Predictions of a model fitted to DFT for real and hypothetical materials (not calculations).

ML-DFT-r2SCAN run on Ra6HfZr3S14 (P-1), (001) surface, from the bulk band edges finished: E_vac − E_VBM = 4.6 eV
ML-r²SCAN+U run on Ni1 O6 Sr2 W1 (C2/m), (110) slab, from the bulk band edges finished: E_vac − E_VBM = 5.0 eV
ML-DFT-r2SCAN run on Bi2TeO6 (P42/mnm), (310) surface, from the bulk band edges finished: E_vac − E_VBM = 6.4 eV
ML-r²SCAN+rVV10 run on Ba2 Cu1 In1 S4 (P2_1), (10-1) slab, from the bulk band edges finished: E_vac − E_VBM = 4.1 eV
ML-DFT-HSE06 run on Bi(H2BO4)2·H2O (P-1), (001) slab, from the bulk band edges finished: E_vac − E_VBM = 7.8 eV
ML-DFT-HSE06 run on Mg2 Se3 Sr1 (Immm), (015) slab, from the bulk band edges finished: E_vac − E_VBM = 5.1 eV
ML-DFT-r2SCAN run on Ag1 Ca1 La1 S1 Se2 (Pnma), (101) slab, from the bulk band edges finished: E_vac − E_VBM = 5.8 eV
ML-DFT-r2SCAN run on Ag1 As1 Ce1 O5 (C2/c), (111) slab, from the bulk band edges finished: E_vac − E_VBM = 6.4 eV
ML-DFT-HSE06 run on Ba2 K1 O5 P1 (I4/mcm), (101) slab, from the bulk band edges finished: E_vac − E_VBM = 4.6 eV
ML-DFT-r2SCAN run on Hf1 Mg2 O4 (P4_122), (110) slab, from the bulk band edges finished: E_vac − E_VBM = 6.4 eV
ML-DFT-r2SCAN run on SbB3O6 (Cmc21), (100) surface, from the bulk band edges finished: E_vac − E_VBM = 7.4 eV
ML-DFT-HSE06 run on As2 Ge1 Zn1 (I-42d), (110) slab, from the bulk band edges finished: E_vac − E_VBM = 5.2 eV
ML-DFT-HSE06 run on Pt1 Sn1 V1 (F-43m), (100) slab, from the bulk band edges finished: E_vac − E_VBM = 4.9 eV
ML-DFT-r2SCAN run on Al2 Ge1 S1 (I-42d), (001) slab, from the bulk band edges finished: E_vac − E_VBM = 5.8 eV
ML-DFT-HSE06 run on Sr2NpAg2S3F2 (C2/m), (312) surface, from the bulk band edges finished: E_vac − E_VBM = 4.6 eV
ML-DFT-HSE06 run on CaCrP2O7 (Cc), (310) surface, from the bulk band edges finished: E_vac − E_VBM = 6.3 eV
ML-r²SCAN+rVV10 run on Ca2 Cl10 H10 Mg3 (C2/m), (010) slab, from the bulk band edges finished: E_vac − E_VBM = 7.7 eV
ML-DFT-r2SCAN run on GeSiAs2 (P2/m), (11-1) surface, from the bulk band edges finished: E_vac − E_VBM = 5.1 eV
ML-DFT-HSE06 run on Al2 As1 Sb1 (I-42d), (110) slab, from the bulk band edges finished: E_vac − E_VBM = 5.4 eV
ML-r²SCAN+rVV10 run on Bi1 Cu8 In7 S8 Se8 (C2), (101) slab, from the bulk band edges finished: E_vac − E_VBM = 5.2 eV
ML-DFT-HSE06 run on Au3 Ge2 Re3 S8 (P-62c), (11-21) slab, from the bulk band edges finished: E_vac − E_VBM = 5.6 eV
ML-DFT-HSE06 run on LiNO3·3H2O (Cmcm), (001) surface, from the bulk band edges finished: E_vac − E_VBM = 8.1 eV
ML-DFT-HSE06 run on Br3 Y1 (Cmcm), (010) slab, from the bulk band edges finished: E_vac − E_VBM = 7.5 eV
ML-DFT-r2SCAN run on Ba7 Ir3 O24 Sr3 Ta1 (Cm), (111) slab, from the bulk band edges finished: E_vac − E_VBM = 4.3 eV